Machine-learning estimates, not calculations

Cmcm ScSi(010) on top of P-6m2 WN(10-10) by ML-predicted r2SCAN+rVV10 => work per unit area to separate the interface into two free surfaces 2.35 J/m^2
Pca21 ZrO2(100) on I41/amd TbVO4(110) by ML-predicted r2SCAN+rVV10 => work per unit area to separate the interface into two free surfaces 1.44 J/m^2
P6/mmm NbAu2(10-10) on top of Pnma GdAlO3(110) by ML-predicted r2SCAN+rVV10 (remark: this method failed a lab check: work of separation) => work per unit area to separate the interface into two free surfaces 2.58 J/m^2
P63/mmc Ta4AlC3(0001) on P63/mcm Ta5N6(0001) by ML-predicted r2SCAN+rVV10 => work per unit area to separate the interface into two free surfaces 3.07 J/m^2
R-3m PdCoO2(01-15) on top of Pnma NiSi(001) by ML-predicted r2SCAN+rVV10 => work per unit area to separate the interface into two free surfaces 3.43 J/m^2
Fm-3m KBr(110) on top of P-4m2 InGaSb2(001) [zincblende (100)] by ML-predicted r2SCAN+rVV10 => work per unit area to separate the interface into two free surfaces 0.44 J/m^2
P4_2/nmc HgI2(001) on top of R-3m RbLaS2(10-14) by ML-predicted r2SCAN+rVV10 => work per unit area to separate the interface into two free surfaces 0.34 J/m^2
R-3c Fe2O3(0001) on top of Immm K2PtS2(001) by ML-predicted r2SCAN+rVV10 => work per unit area to separate the interface into two free surfaces 0.99 J/m^2
Pm-3m MgPd(100) on top of R-3m Ti8C5(01-12) by ML-predicted r2SCAN+rVV10 => work per unit area to separate the interface into two free surfaces 3.83 J/m^2
P6_3/mcm Y5Ge3(0001) on top of R-3m KLaS2(0001) by ML-predicted r2SCAN+rVV10 (remark: this method failed a lab check: work of separation) => work per unit area to separate the interface into two free surfaces 0.88 J/m^2
P-62m Pt2Ge(11-21) on top of P4/mmm PdHg(101) by ML-predicted r2SCAN+rVV10 => work per unit area to separate the interface into two free surfaces 2.47 J/m^2
Cd(0001) on LiYF4(101) (scheelite structure) by ML-predicted r2SCAN+rVV10 (remark: this method failed a lab check: a work of adhesion's change between two substrates) => reversible work per unit area to separate the interface into two free surfaces 0.29 J/m^2
Pnma IrGe(001) on Pbcm PbO(100) by ML-predicted r2SCAN+rVV10 (remark: this method failed a lab check: work of separation) => work per unit area to separate the interface into two free surfaces 0.53 J/m^2
Fm-3m TaC(100) on I41/amd Mo2N(101) by ML-predicted r2SCAN+rVV10 => work per unit area to separate the interface into two free surfaces 3.53 J/m^2
F-43m ZnS(110) on Pnma LaRhO3(100) by ML-predicted r2SCAN+rVV10 => work per unit area to separate the interface into two free surfaces 1.69 J/m^2
P63/mmc NiAs(10-10) on Immm K2PtS2(011) by ML-predicted r2SCAN+rVV10 (remark: this method failed a lab check: work of separation) => work per unit area to separate the interface into two free surfaces 0.44 J/m^2
R-3m Sr2NBr(10-14) on top of Pnma LaLuO3(100) by ML-predicted r2SCAN+rVV10 => work per unit area to separate the interface into two free surfaces 0.85 J/m^2
Fm-3m Ir2P(100) on Fm-3m BaO(100) by ML-predicted r2SCAN+rVV10 (remark: this method failed a lab check: work of separation) => work per unit area to separate the interface into two free surfaces 1.84 J/m^2
P6_3/mmc Zr(0001) on top of Fm-3m YH2(111) by ML-predicted r2SCAN+rVV10 => work per unit area to separate the interface into two free surfaces 2.16 J/m^2
Pnma MoGe2(001) on top of Fm-3m PbTe(111) by ML-predicted r2SCAN+rVV10 (remark: this method failed a lab check: work of separation) => work per unit area to separate the interface into two free surfaces 1.08 J/m^2
P-62m Pt2Ge(10-10) on Fm-3m Pt(100) by ML-predicted r2SCAN+rVV10 => work per unit area to separate the interface into two free surfaces 3.92 J/m^2
P6_3/mmc Ru(0001) on top of I4_1/a BaAu2O4(110) by ML-predicted r2SCAN+rVV10 (remark: this method failed a lab check: work of separation) => work per unit area to separate the interface into two free surfaces 2.33 J/m^2
Pnma Ir2Si(001) on top of C2/c CaGa4O7(110) by ML-predicted r2SCAN+rVV10 (remark: this method failed a lab check: work of separation) => work per unit area to separate the interface into two free surfaces 1.98 J/m^2
Pm-3m FeNi3(100) on top of Pnma CaH2(001) by ML-predicted r2SCAN+rVV10 (remark: this method failed a lab check: work of separation) => work per unit area to separate the interface into two free surfaces 1.8 J/m^2